Estimates, from a fitted model

ML-estimated linear thermal expansion coefficient [10⁻⁶ K⁻¹]
AsSiO3F = 22.5
Ca0.99Ba0.01S = 13.5
BrHO3 = 46.3
YRu = 10.3
Mo0.98W0.02 = 5.2
MgHgHC3O8 = 18.2
Ni0.35Zn0.65O = 11.7
GaB3N4 = 3.8
Cu2Ta2O7 (#227) = 6.1
Ni0.81Zn0.19S = 12.6
KLa1.6Y0.4Ag3Te5 = 17.6
SmTaIr2O8 = 5.4
HfFe2Sn = 10.3
Mn0.89Zn0.11O = 12.2
YO3Rh = 8.3
Nb1.8Hf0.2CuC = 7.1
In8Al2Sb7As3 = 5.5
Cs0.3K0.7 = 62.5
Fe0.5Ni1.5N0.91 = 12.7
Ge0.74V0.168As0.042O2 = 7.3
RbLu0.95In0.05S2 = 14.9
CoSbPt = 12.7
Cr0.68Se0.32 = 16.1
Zr3Mo2O12 = 5.9
Fe2Ge2S7 = 12.4
Ni0.48Zn0.52O = 11.8
MgNiSiO4 (Pnma) = 10.1
Ho3InB = 9.4
Ge0.91Co0.09 = 15.0
Ba12Sr3HgO16 = 15.1
IrZrInC = 8.8
CuPbF4 = 16.6